Neural-network predictions for possibly hypothetical materials (not first-principles results)

compound	space group	functional	remark	result
1L MoSi$_{2}$N$_{4}$/Bi(0001)	-	ML-r2SCAN+rVV10 with HSE06 band edges	this method failed a lab check	electron barrier 0.30 eV
Sc$_{2}$ZrCoCu$_{2}$Al$_{3}$	Amm2, no. 38	ML-DFT (r2SCAN)	-	formation energy -0.45 eV per atom